{"formula": "Mg5Mn3Cu6Si2As4", "sg": "P4/mmm", "xc": "ML-r2SCAN", "Debye temperature [K]": 402}
{"formula": "hexagonal Mg6NiGa2", "sg": "P-62m, no. 189", "xc": "ML-r2SCAN", "spin polarisation of current [%]": 20}